ML estimates for possibly hypothetical materials (not calculations).

Task: estimate the ML-r2SCAN+rVV10 shifted to the HSE06 gap result for TaI$_2$F$_2$ [Immm].
Answer: refractive index along the c axis at 589 nm 2.30

Task: estimate the ML-r2SCAN+rVV10 shifted to the HSE06 gap result for AlGaSbP [P-1].
Answer: refractive index along the c axis at 589 nm 3.67

Q: What does ML-r2SCAN shifted to the HSE06 gap give for NaGdZr$_2$O$_6$ [Pmn2$_1$]?
A: The refractive index along the c axis at 589 nm is 2.04.

Task: estimate the ML-r2SCAN+rVV10 shifted to the HSE06 gap result for In$_2$AlSb$_3$ [R32].
Answer: refractive index along the c axis at 589 nm 4.74

Task: estimate the ML-r2SCAN+rVV10 shifted to the HSE06 gap result for TlSrCl3 [Cmcm].
Answer: refractive index along the c axis at 589 nm 1.86

Q: What does ML-r2SCAN shifted to the HSE06 gap give for PtInGa$_4$Ir$_8$ [R3m]?
A: The refractive index along the c axis at 589 nm is 4.14.

Q: What does ML-r2SCAN+rVV10 shifted to the HSE06 gap give for Cd$_2$TeSe [I-42d]?
A: The refractive index along the c axis at 589 nm is 2.87.

Task: estimate the ML-r2SCAN+U shifted to the HSE06 gap result for BaInVS$_6$ [Cm].
Answer: refractive index along the c axis at 589 nm 2.95

Task: estimate the ML-r2SCAN+rVV10 shifted to the HSE06 gap result for Sr$_2$Al$_2$Si$_7$Se$_{12}$ [P-1].
Answer: refractive index along the c axis at 589 nm 2.95

Q: What does ML-r2SCAN+U shifted to the HSE06 gap give for Cu2Mn2O7 [C2/c]?
A: The refractive index along the c axis at 589 nm is 2.77.

Q: What does ML-r2SCAN shifted to the HSE06 gap give for Ba$_3$LuInO$_6$ [R-3c]?
A: The refractive index along the c axis at 589 nm is 2.04.

Q: What does ML-r2SCAN shifted to the HSE06 gap give for Sr$_2$BaHf$_3$O$_9$ [Fmm2]?
A: The refractive index along the c axis at 589 nm is 2.00.

Task: estimate the ML-r2SCAN+rVV10 shifted to the HSE06 gap result for ClBr [Cmcm].
Answer: refractive index along the c axis at 589 nm 3.09

Q: What does ML-r2SCAN shifted to the HSE06 gap + SOC give for BaPaSbO6 [P-31c]?
A: The refractive index along the c axis at 589 nm is 1.81.

Task: estimate the ML-r2SCAN+U shifted to the HSE06 gap result for YBiO$_4$ [I-4].
Answer: refractive index along the c axis at 589 nm 2.25

Task: estimate the ML-r2SCAN+U shifted to the HSE06 gap result for FeInF$_5$ [C2/c].
Answer: refractive index along the c axis at 589 nm 1.51

Q: What does ML-r2SCAN+rVV10 shifted to the HSE06 gap give for Sr$_5$Sn$_2$Sb$_6$ [Pbam]?
A: The refractive index along the c axis at 589 nm is 3.96.

Task: estimate the ML-r2SCAN+U shifted to the HSE06 gap result for CaNiCr2O8 [R-3].
Answer: refractive index along the c axis at 589 nm 2.32

Task: estimate the ML-r2SCAN+rVV10 shifted to the HSE06 gap result for AgPd$_2$Cl$_5$ [Pmm2].
Answer: refractive index along the c axis at 589 nm 2.58

Task: estimate the ML-r2SCAN+U shifted to the HSE06 gap result for FeCr2O6 [Pmn21].
Answer: refractive index along the c axis at 589 nm 3.26

Task: estimate the ML-r2SCAN shifted to the HSE06 gap result for CdHoGaS$_4$ [Pnma].
Answer: refractive index along the c axis at 589 nm 2.49

Q: What does ML-r2SCAN shifted to the HSE06 gap give for Cs$_2$CuF$_5$ [P4/mmm]?
A: The refractive index along the c axis at 589 nm is 1.59.

Q: What does ML-r2SCAN+rVV10 shifted to the HSE06 gap give for Cs$_3$Bi$_2$Br$_6$Cl$_3$ [P-3m1]?
A: The refractive index along the c axis at 589 nm is 2.10.

Task: estimate the ML-r2SCAN+rVV10 shifted to the HSE06 gap result for Rb$_2$AuBr$_5$ [I4mm].
Answer: refractive index along the c axis at 589 nm 1.73